These calculated values have been blurred a little, so none is exact.

[approximate HSE06 hybrid DFT] The migration energy (E$_{m}$) for three-dimensional transport for Pt interstitial migration in zincblende zinc selenide (F$\bar{4}$3m, q=0) is about 0.4 eV.
Evaluating the migration barrier along [0 0 1] for Mg interstitial migration in α-quartz silica (P3$_{2}$21, q=+2) with approximate r2SCAN meta-GGA gives about 0.6 eV.
The value we adopt for the approximate HSE06 hybrid DFT energy barrier for migration within the (0 0 1) plane of Zr interstitial migration in wurtzite aluminum nitride (P6$_{3}$mc, q=+2) is about 1.9 eV.
In approximate r2SCAN meta-GGA, the energy barrier for migration within the (0 0 1) plane associated with Cu interstitial migration in hexagonal lanthana (P$\bar{3}$m1, q=+2, unpaired electrons: 1) (remark: The lowest form's or the saddle's largest moves, in the smaller cell and then in HSE06, add up to over 0.8 Å, so HSE06's value is less sure) is 0.9 eV.
As for V$_\text{Ge}$-mediated Te$_\text{Ge}$ diffusion in diamond-cubic germanium (Fd$\bar{3}$m, q=-2), the migration energy (E$_{m}$) for three-dimensional transport with approximate r2SCAN meta-GGA comes out at 1.3 eV.
Evaluating the migration energy (E$_{m}$) for three-dimensional transport for Cr migration by the vacancy mechanism in W (Im-3m, bcc, on W's site, paired with a vacancy of W) (remark: The final single points moved r2SCAN's barrier by +0.25 eV, so it depends on the k-points, or on which electronic state a run finds) with approximate r2SCAN meta-GGA gives about 1.60 eV.
The value we adopt for the approximate r2SCAN meta-GGA migration energy (E$_{m}$) for three-dimensional transport of V$_\text{Al}$-mediated Sc$_\text{Al}$ diffusion in zincblende aluminum arsenide (F$\bar{4}$3m, q=-3) is about 1.7 eV.
If you need the migration energy (E$_{m}$) for three-dimensional transport for Na migration by the interstitial mechanism in Y2O3 (Ia-3, bixbyite, charge +1), approximate r2SCAN meta-GGA gives about 0.9 eV.
We report the approximate HSE06 hybrid DFT migration energy (E$_{m}$) for three-dimensional transport for V$_\text{B}$-mediated Zr$_\text{B}$ diffusion in zincblende boron nitride (F$\bar{4}$3m, q=-2) as 5.70 eV.
Using approximate r2SCAN meta-GGA, we find that the migration energy (E$_{m}$) for three-dimensional transport for In migration by the interstitial mechanism in CaF2 (Fm-3m, fluorite-type, charge +3) (remark: r2SCAN's barrier changed by -0.52 eV from the smaller supercell to the larger, so it may not be converged in the cell's size; In r2SCAN a form with the displaced host atom further from the guest, or the host further rearranged, lies up to 0.4 eV below the lowest compact form; The lowest form's or the saddle's largest moves, in the smaller cell and then in HSE06, add up to over 0.8 Å, so HSE06's value is less sure) is about 2.67 eV.
The entry for Sb migration by the interstitial mechanism in LaAlO3 (R-3c, rhombohedral, charge +1) (remark: r2SCAN's barrier changed by -0.58 eV from the smaller supercell to the larger, so it may not be converged in the cell's size; The lowest form's or the saddle's largest moves, in the smaller cell and then in HSE06, add up to over 0.8 Å, so HSE06's value is less sure) records the approximate r2SCAN meta-GGA migration energy (E$_{m}$) for three-dimensional transport as about 2.05 eV.
With approximate r2SCAN meta-GGA, the migration barrier along [0 0 1] for Cu interstitial migration in rutile tin dioxide (P4$_{2}$/mnm, q=+1) is about 0.18 eV.
Our approximate r2SCAN meta-GGA estimate of the energy barrier for migration within the (0 0 1) plane for Cl interstitial migration in tetragonal zirconium dioxide (P4$_{2}$/nmc, q=-1) (remark: The r2SCAN search in the smaller supercell gave a path whose top lies 0.7 eV above this path's highest saddle in that same cell; With this defect the whole of the smaller supercell can distort from the tetragonal structure, and fall in r2SCAN by 1.8 eV; The lowest form's or the saddle's largest moves, in the smaller cell and then in HSE06, add up to over 0.8 Å, so HSE06's value is less sure) is about 0.71 eV.
The approximate r2SCAN meta-GGA prediction for the migration energy (E$_{m}$) for three-dimensional transport of Br interstitial migration in wurtzite aluminum nitride (P6$_{3}$mc, q=+1) (remark: In r2SCAN another form that isn't compact lies up to 0.2 eV below the one that the barrier counts from) is about 1.2 eV.
The table lists the approximate HSE06 hybrid DFT migration energy (E$_{m}$) for three-dimensional transport for Ti migration by the interstitial mechanism in ZnTe (F-43m, zinc-blende, charge +1, unpaired electrons: 3) as about 1.36 eV.
The energy barrier for migration within the (0 0 1) plane for Ti interstitial migration in bulk 2H-tungsten diselenide (P6$_{3}$/mmc, q=+1, unpaired electrons: 3), according to approximate r2SCAN meta-GGA, is about 1.1 eV.
